crystal  symmetry  case  theory  remark  result
YGa5Ni2Ir  I-4  -  ML-r2SCAN meta-GGA  -  C13 90 GPa
Cu3RuF8  P2_1  -  ML-r2SCAN+U  -  lowest free-carrier plasma energy 0.04 eV
TlSbMo3O11  P-1  -  ML-r2SCAN+U and HSE06  -  sub-bandgap reflectance 0.122
Ba2CuZnAl6  P4mm  -  ML-r2SCAN meta-GGA  -  bulk modulus under hydrostatic loading 56 GPa
Ba2SrAs2O8  R3m  -  ML-r2SCAN meta-GGA  -  elastic anisotropy index Aᵁ 0.40
amorphous SiO2-TeO2 (molar ratio 65:35)  -  -  ML-r2SCAN with HSE06's shift  a learned potential made the glass; this method failed a lab check  RI at 633 nm 1.725
Rb2LiYBr6  R-3m  -  ML-HSE06 hybrid DFT  -  estimated minimum direct energy gap 5.29 eV
PdAs3  Im-3  -  ML-r2SCAN+rVV10  -  C11 161 GPa
Sc3IrSi2  Pnma  -  ML-r2SCAN meta-GGA  -  interband ε2 at 1.5 eV 21.2
Mn2Ni9Ag  P4/mmm  -  ML-r2SCAN meta-GGA  -  net magnetization 1.087 μB/atom
Y2InNi16  R3m  -  ML-r2SCAN meta-GGA  -  transport spin polarisation 52 %
ReSeS  P213  at 300 K  ML-r2SCAN meta-GGA  -  median phonon mean free path for heat conduction 164 nm